Approximate values: calculated results with some random noise added.

Note that the approximate r2SCAN (Ansatz, relaxing) segregation energy per defect for a Σ3(111) grain boundary in Ir with C in hole 1 is about 0.1 eV.
For the segregation energy per defect for the (112̄2) ruthenium grain boundary containing an interstitial oxygen impurity in cavity 3, the approximate DFT (r2SCAN) value is about -0.17 eV.
[approximate r2SCAN (Ansatz, on a learned potential's structure, mesh ang: 24, spin orbit: True)] The segregation energy per defect for a Σ13(320) grain boundary in Ir with Cl for its roomy atom is about -3.2 eV.
With approximate HSE06 (Ansatz, on a learned potential's structure, coarse mesh), the segregation energy per defect for the W Σ9(114) grain boundary (structure 2) with substitutional Cl at the loose site is -2.66 eV.
Next is a Ru (112̄2) GB whose interstitial sites 1 and 3 are occupied by C and O solutes respectively, where approximate DFT (r2SCAN) puts the segregation energy per defect at -0.75 eV.
The approximate LDA (VASP, on a learned potential's structure) value of the segregation energy per defect for the Cu Σ13(134) GB with interstitial S at site 1 is -0.8 eV.
The approximate DFT (r2SCAN) value of the segregation energy per defect for the co-doped Mo Σ13(320) GB (C_Mo at the open site, S_Mo at the tight site) is -2.16 eV.
Within approximate LDA (Quantum ESPRESSO, on a learned potential's structure), the segregation energy per defect for a Σ5(310) Mo grain boundary with S at interstitial sites 1 and 3 comes to -2.01 eV.
Density functional theory with approximate DFT (r2SCAN) puts the segregation energy per defect for a Σ13(510) grain boundary in Mo with O in hole 1 and O in hole 2 at -2.4 eV.
In approximate DFT (r2SCAN), the segregation energy per defect associated with the Σ9(221) cobalt grain boundary containing an interstitial boron impurity at position 1 is about -1.49 eV.
The approximate DFT (r2SCAN) result for the segregation energy per defect of the Cu Σ9(221) GB with interstitial C (site 1) and substitutional O (large-volume site) and S (small-volume site) is -0.67 eV.
The short answer is that the approximate LDA (Quantum ESPRESSO, on a learned potential's structure, mesh ang: 48) segregation energy per defect for a Σ11(113) grain boundary in Cu with O in hole 1 is -0.78 eV.
Approximate r2SCAN (Ansatz, on a learned potential's structure, mesh ang: 32) | the Mo Σ3(111) GB with two S interstitials (sites 1 and 3) | segregation energy per defect | -2.17 eV
For a system consisting of the Mo Σ5(310) grain boundary with O at interstitial site 3, the approximate LDA (VASP, on a learned potential's structure, mesh ang: 32) segregation energy per defect is about -1.9 eV.
Note that the approximate DFT (r2SCAN) segregation energy per defect for a Ru (101̄2) GB whose interstitial sites 1 and 3 are occupied by S and C solutes respectively is about -1.53 eV.
With exchange and correlation described by approximate r2SCAN (Ansatz, on a learned potential's structure, coarse mesh), the segregation energy per defect for the (112̄2) ruthenium grain boundary containing an interstitial sulfur impurity in cavity 2 is 0.06 eV.
